Source of all values: a machine-learned model estimating the named method's output, not calculations or measurements. Some random noise has been added.

The short answer is that the ML-estimated r2SCAN interfacial dopant segregation energy for the Tl (hcp)/Ge(001) interface with a single Zn atom replacing Ge (remark: an idealized interface) is -1.1 eV.
Method: ML-estimated HSE06; property: incremental interstitial binding energy; structure: the Mg4V complex in Si with one Ag atom in an interstitial position attached (remark: all defects neutral); value: 3.4 eV.
For the Pd_i defect at the plane of contact between amorphous Al2Ti2O7 and Si(001) (remark: an idealized interface; a learned potential made the glass), ML-estimated r2SCAN gives the interface segregation energy (referenced to the dopant inside the semiconductor, negative if the best interface site attracts it) as about -0.05 eV.
Estimated interfacial work of separation (both surfaces relaxed, impurity retained by the one that binds it more strongly) for an overlayer of Tl(0001) on Fe2P-type Pd2Si(0001) with F impurities at 1.1e15 cm⁻² at the buried interface (remark: this method has passed no lab check, and failed one on pairs that react) (ML-estimated r2SCAN+rVV10): about 0.8 J/m².
System: Si (Fd-3m) containing the S_i defect attached to the vacancy-centred GaV cluster; functional: ML-estimated HSE06; interstitial detachment energy (cost of moving the added interstitial far from the cluster, all species neutral): 5.7 eV.
When the Al interstitial and interstitial B in adjacent positions in the Si lattice is treated with ML-estimated HSE06, the neutral-pair binding energy (positive when the pair is more stable than its separate neutral parts) is 2.1 eV.
ML-estimated HSE06 | the nearest-neighbour pair of an interstitial Ru atom and the Na_i defect in WS2 (P63/mmc) | pair binding energy (neutral charge states, negative if unbound) | 0.9 eV
Entry for Sb on the Ge sublattice paired with one Zr atom in an interstitial position at nearest-neighbour distance in SiGe, ordered as zinc blende (the real alloy is random): ML-estimated HSE06 pair binding strength (energy by which the neutral pair lies below its separate neutral constituents) = 0.41 eV.
The table lists the ML-estimated HSE06 pair binding strength (energy by which the neutral pair lies below its separate neutral constituents) for an extra Hf atom between lattice sites paired with substitutional Pt on the Si site at nearest-neighbour distance in SiGe (F-43m) as 1.6 eV.
We consider the Al(111)/rock salt-type HfC(110) interface with 9.3 O atoms per square nanometre (remark: this method has passed no lab check, and failed one on pairs that react), for which the ML-estimated r2SCAN+rVV10 interfacial work of separation is 3.04 J/m2.
Property: pair binding energy (neutral charge states, negative if unbound); system: the nearest-neighbour configuration of a single Br atom replacing O and C at a site normally held by Si in SiO2; ML-estimated HSE06 value: 2.5 eV.
Using ML-estimated r2SCAN, we find that the interfacial work of separation (both surfaces relaxed, impurity retained by the one that binds it more strongly) for Rh(111) on monazite-type LaPO4(010) with 5.8 Cl atoms per square nanometre where the two meet (remark: not checked against measurements) is 0.2 J/m2.
